an ML model of the study of a defect (r²SCAN, against HSE06's band edges) predicts that interstitial H in MgO in Fm-3m (remark: further charges may be stable) has a mid-gap defect formation energy in the most favourable chemical-potential limit of 2.7 eV.
ML-r²SCAN with HSE06 band edges gives F at the S position ($\mathrm{F_{S}}$) in Cd$_{5}$OS$_{4}$ in I$\bar{4}$m2 (growth conditions most conducive to defect formation) (remark: further charges may be stable) a ΔH$_{f}$ (E$_{F}$ = E$_{VBM}$ + E$_{g}$/2) of -0.2 eV.
an ML model of the study of a defect (r²SCAN+rVV10, against HSE06's band edges) predicts that interstitial Li ($\mathrm{Li_{i}}$) in cadmium antimonide CdSb$_{2}$ in I4$_{1}$22 (remark: further charges may be stable) has a mid-gap defect formation energy in the most favourable chemical-potential limit of 0.0 eV.
an ML model of the study of a defect (r²SCAN, against HSE06's band edges) predicts that interstitial H in Al4SiC4 in P63mc (remark: further charges may be stable) has a mid-gap defect formation energy in the most favourable chemical-potential limit of 1.2 eV.
an ML model of the study of a defect (r²SCAN, against HSE06's band edges) gives Fe at the Sn position ($\mathrm{Fe_{Sn}}$) in titanium tin oxide Ti$_{2}$SnO$_{6}$ in P$\bar{3}$1m (remark: further charges may be stable) a mid-gap defect formation energy in the most favourable chemical-potential limit of 1.0 eV.
ML-r²SCAN with HSE06 band edges predicts that a Nb monovacancy ($\mathrm{V_{Nb}}$) in Na$_{4}$Ti$_{8}$NbPO$_{23}$ in Cc (growth conditions most conducive to defect formation) (remark: further charges may be stable) has a ΔH$_{f}$ (E$_{F}$ = E$_{VBM}$ + E$_{g}$/2) of 4.1 eV.
ML-r²SCAN with HSE06 band edges predicts that Mn at the Cu position ($\mathrm{Mn_{Cu}}$) in Cu$_{3}$PSe$_{4}$ in I$\bar{4}$2m (growth conditions most conducive to defect formation) (remark: further charges may be stable) has a ΔH$_{f}$ (E$_{F}$ = E$_{VBM}$ + E$_{g}$/2) of 0.7 eV.
ML-r²SCAN+rVV10 with HSE06 band edges gives interstitial S in Cd2SeS in P-4m2 (in the growth that favours it most) (remark: further charges may be stable) a ΔH$_{f}$ (E$_{F}$ = E$_{VBM}$ + E$_{g}$/2) of 1.5 eV.